crystal	symmetry	functional	estimated energy gap [eV]
Co-Cu-Gd compound CoCu6Gd	C2/m, monoclinic	ML-r2SCAN	0.00